Machine-learning estimates for real and hypothetical materials.

crystal, theory, remark, ΦBn [eV]
ML ZrS3 on a Pd(111) electrode, ML-r²SCAN+rVV10 with HSE06 band edges, this method failed a lab check, 0.43